Calculated results with some random noise added

According to approximate HSE06, one O atom in an interstitial position and a single H interstitial on neighbouring sites in quartz (SiO2) [P3221] (remark: H_i–O_i(-3) may not be converged; at or just beyond a band edge in HSE06) has a ε(-1/-3) referenced to the valence band edge of 8.22 eV.
According to approximate HSE06, a nearest-neighbor pair of a La atom occupying a Hf site and C substituting for O in HfO2 [Pca21] has a binding energy associated with C_O(0) + La_Hf(-1) → C_O–La_Hf(-1) of 0.82 eV.
According to approximate HSE06, a vacant S site in 2H-MoS2 [P63/mmc] has a position of the -1/-2 level above the VBM of 1.62 eV.
According to approximate HSE06, substitutional Ge on the Al site and Ca at a site normally held by Al side by side in α-Al2O3 has a complex binding energy for total charge +2 of -0.13 eV.